a-In8Sb18Se68Ta6; ML-r2SCAN with HSE06's shift (remark: a learned potential made the glass; this method failed a lab check); predicted Tauc gap 1.3 eV
amorphous Bi31Se55S9Te5; ML-r2SCAN with HSE06's shift (remark: a learned potential made the glass; this method failed a lab check); predicted Tauc gap 1.3 eV
a-Zn0.49Si0.28W0.18Ge0.05O1.69; ML-r2SCAN with HSE06's shift (remark: a learned potential made the glass; this method failed a lab check); predicted Tauc gap 4.4 eV
amorphous Al68Ti32 oxide; ML-r2SCAN with HSE06's shift (remark: a learned potential made the glass; this method failed a lab check); predicted Tauc gap 4.3 eV
a-Si0.77Al0.23OxNy (N/(N+O) = 0.62); ML-r2SCAN with HSE06's shift (remark: a learned potential made the glass; this method failed a lab check); predicted Tauc gap 5.0 eV
amorphous Si70Ca30 oxide; ML-r2SCAN with HSE06's shift (remark: a learned potential made the glass; this method failed a lab check); predicted Tauc gap 6.6 eV
amorphous Zr15.6Hf14.6Y3.7O66; ML-r2SCAN with HSE06's shift (remark: a learned potential made the glass; this method failed a lab check); predicted Tauc gap 5.2 eV
a-Zr0.52Si0.48OxNy (N/(N+O) = 0.5); ML-r2SCAN with HSE06's shift (remark: a learned potential made the glass; this method failed a lab check); predicted Tauc gap 3.5 eV
amorphous Ge46S24Se30; ML-r2SCAN with HSE06's shift (remark: a learned potential made the glass; this method failed a lab check); predicted Tauc gap 1.1 eV
a-As18Ge37Se22Te23; ML-r2SCAN with HSE06's shift (remark: a learned potential made the glass; this method failed a lab check); predicted Tauc gap 0.7 eV
a-Si0.77B0.17Ca0.06O1.855; ML-r2SCAN with HSE06's shift (remark: a learned potential made the glass; this method failed a lab check); predicted Tauc gap 7.5 eV
a-Ge2Se66Si13Te19; ML-r2SCAN with HSE06's shift (remark: a learned potential made the glass; this method failed a lab check); predicted Tauc gap 1.2 eV